Approximate values: calculated results with some random noise added.

In the case of a ScPt3/Cd2SeTe(110) Schottky contact (remark: this method failed its lab check), the Ec − EF at the interface from approximate r²SCAN with HSE06 band edges is -0.29 eV.
With the approximate r²SCAN with HSE06 band edges functional, the Ec − EF at the interface for a TiSi/Si(111) Schottky contact, with Ga segregation (remark: this method failed its lab check) works out to 0.8 eV.
Modelling Ag(001) on BiOCl(001) (matlockite structure) with approximate r²SCAN+rVV10 with HSE06 band edges, one finds that the Ec − EF at the interface is 0.01 eV.
Estimated conduction band offset ΔEc (positive if lower in GaN) for the a-Ga2Zr2O7/GaN insulator-semiconductor interface (remark: a learned potential made the glass; this method failed a lab check: barrier for electrons) (approximate r²SCAN with hybrid band edges): about 1.2 eV.
Using approximate r²SCAN+rVV10 with HSE06 band edges, we find that the Ec − EF at the interface for tetragonal Pt2Si(101)/orthorhombic Mg2SiO4(100) (remark: this method failed a lab check: a barrier's change between two metals on one substrate) is about 4.45 eV.
For P6/mmm ThIr5(0001) on P63/mmc GaS(0001) (remark: this method failed a lab check: a barrier's change between two metals on one substrate), the Ec − EF at the interface expected from approximate r²SCAN+rVV10 with HSE06 band edges is about 0.64 eV.
In approximate r²SCAN+rVV10 with HSE06 band edges, the Ec − EF at the interface associated with cubic YSb(100)/hexagonal AlN(10-10) (remark: this method failed a lab check: a barrier's change between two metals on one substrate) is 2.80 eV.
The value we adopt for the approximate r²SCAN+rVV10 with HSE06 band edges Ec − EF at the interface of the 1L MoSe2/Cd(0001) interface (remark: this method failed a lab check: a barrier's change between two contacts, against spectra) is about 0.6 eV.
Q: What is the approximate r²SCAN+rVV10 with HSE06 band edges Ec − EF at the interface for the interface between Cu(111) and β-NaFeO2-structured LiGaO2(010)? A: about 1.98 eV.
The table lists the approximate r²SCAN with HSE06 band edges Ec − EF at the interface for HfSn on AlGaN2(0001) (remark: this method failed its lab check) as about 1.30 eV.
The table lists the approximate r²SCAN+rVV10 with HSE06 band edges Ec − EF at the interface for cubic TaN(100)/tetragonal BiOI(001) (remark: this method failed a lab check: a barrier's change between two metals on one substrate) as -0.65 eV.
In this work, the Ec − EF at the interface for face-centered cubic Pd(100)/K2NiF4-type Ba2ZrS4(001) (remark: this method failed a lab check: a barrier's change between two metals on one substrate) at the approximate r²SCAN+rVV10 with HSE06 band edges level is about -0.4 eV.
For D03 LaMg3(111)/fluorite-type RaF2(111) (remark: this method failed a lab check: a barrier's change between two metals on one substrate), the approximate r²SCAN+rVV10 with HSE06 band edges Ec − EF at the interface is 1.23 eV.
Density functional theory with approximate r²SCAN+rVV10 with HSE06 band edges puts the Ec − EF at the interface for tetragonal WSi2(001)/ferroelectric orthorhombic HfO2(100) (remark: this method failed a lab check: a barrier's change between two metals on one substrate) at 0.91 eV.
With exchange and correlation described by approximate r²SCAN+rVV10 with HSE06 band edges, the Ec − EF at the interface for tetragonal TaO2(100)/orthorhombic RuAs2(010) (remark: this method failed a lab check: a barrier's change between two metals on one substrate) is about 0.21 eV.
Result for an Ag3Sb/AlN(0001) Schottky contact (remark: this method failed its lab check), approximate r²SCAN with HSE06 band edges level, Ec − EF at the interface: 1.96 eV.
The approximate r²SCAN with HSE06 band edges Ec − EF at the interface for a ZrOs2/diamond(001) Schottky contact (remark: this method failed its lab check) is 3.51 eV.
